Machine-learning estimates, not calculations

Formula & Space group & System & Theory & Remark & Result \\
\hline
monoclinic hafnium oxide & - & defect pair of hafnium-site zirconium and hafnium-site rhenium (ZrHf–ReHf) & ML-estimated DFT-HSE06 & shallow levels aren't counted & (3-/2-) level relative to the valence band maximum 5.65 eV \\
wurtzite AlN & P63mc & Si on Al's site next to interstitial Cr & estimated DFT-HSE06 & - & E$_{bind}$ for ($\mathrm{Si_{Al}}$–$\mathrm{Cr_{i}}$)$^{3+}$ from $\mathrm{Si_{Al}}^{+}$ + $\mathrm{Cr_{i}}^{2+}$ (isolated defects minus complex) -1.18 eV \\
monoclinic ordered Hf$_{0.5}$Zr$_{0.5}$O$_2$ & Pc & defect pair of zirconium-site lithium and hafnium-site carbon (LiZr–CHf), ordered alloy & estimated DFT-HSE06 & shallow levels aren't counted & (7-/5-) level relative to the valence band maximum 5.47 eV \\
monoclinic gallium oxide & - & defect pair of gallium-site zinc and gallium-site strontium (ZnGa–SrGa) & ML-DFT-HSE06 & - & E$_{bind}$ for Fermi energy at the conduction band edge (isolated defects minus complex) -0.36 eV \\
wurtzite GaN & P63mc & B on Ga's site next to Zr on Ga's site & surrogate DFT-HSE06 & - & E$_{bind}$ for ($\mathrm{B_{Ga}}$–$\mathrm{Zr_{Ga}}$)$^{+}$ from $\mathrm{B_{Ga}}^{0}$ + $\mathrm{Zr_{Ga}}^{+}$ (isolated defects minus complex) 0.16 eV \\
tetragonal ZrSiO$_4$ (zirconium silicate) & I4$_1$/amd & defect pair of silicon-site nickel and silicon-site aluminum (NiSi–AlSi) & surrogate DFT-HSE06 & shallow levels aren't counted & (-/0) level relative to the valence band maximum 1.03 eV \\
orthorhombic YF$_3$ (yttrium fluoride) & Pnma & migration of the cobalt interstitial, orthorhombic, neutral & estimated DFT-HSE06 & - & migration barrier 0.63 eV \\
GaP & F-43m & W migration by the interstitial mechanism, zinc-blende, charge +1 & ML-estimated DFT-r2SCAN & - & migration barrier 1.07 eV \\
C-type scandium oxide & - & defect pair of a copper interstitial defect and scandium-site titanium ($\mathrm{Cu_{i}}$–$\mathrm{Ti_{Sc}}$) & estimated DFT-HSE06 & - & E$_{bind}$ for ($\mathrm{Ti_{Sc}}$–$\mathrm{Cu_{i}}$)$^{2-}$ from $\mathrm{Ti_{Sc}}^{-}$ + $\mathrm{Cu_{i}}^{-}$ (isolated defects minus complex) 0.27 eV \\
α-calcium fluoride & - & defect pair of fluorine-site nitrogen and calcium-site carbon (NF–CCa) & surrogate DFT-HSE06 & - & E$_{bind}$ for ($\mathrm{C_{Ca}}$–$\mathrm{N_{F}}$)$^{4+}$ from $\mathrm{C_{Ca}}^{2+}$ + $\mathrm{N_{F}}^{2+}$ (isolated defects minus complex) 1.28 eV \\
β-silicon nitride & P6$_3$/m & defect pair of silicon-site tin and silicon-site magnesium (SnSi–MgSi) & estimated DFT-HSE06 & shallow levels aren't counted & (0/+) level relative to the valence band maximum 0.07 eV \\
zircon-type hafnium silicate & - & defect pair of a silicon monovacancy and silicon-site carbon (VSi–CSi) & ML-DFT-HSE06 & shallow levels aren't counted & (6-/4-) level relative to the valence band maximum 6.96 eV \\
zinc-blende CdTe & F-43m & Ge on Cd's site next to Sn on Cd's site & surrogate DFT-HSE06 & shallow levels aren't counted & (0/2+) level relative to the valence band maximum 0.92 eV \\
4H-silicon carbide & - & defect pair of an oxygen interstitial defect and carbon-site beryllium ($\mathrm{O_{i}}$–$\mathrm{Be_{C}}$) & ML-estimated DFT-HSE06 & - & E$_{bind}$ for ($\mathrm{Be_{C}}$–$\mathrm{O_{i}}$)$^{+}$ from $\mathrm{Be_{C}}^{+}$ + $\mathrm{O_{i}}^{0}$ (isolated defects minus complex) 2.95 eV \\
alpha-Al2O3 & R-3c & Ge on Al's site next to interstitial Li & ML-predicted DFT-HSE06 & shallow levels aren't counted & (2-/-) level's depth below the conduction band minimum 0.97 eV \\
cubic Y2O3 & Ia-3 & F on O's site next to S on O's site & ML-DFT-HSE06 & - & E$_{bind}$ for Fermi energy at mid-gap (isolated defects minus complex) 0.21 eV \\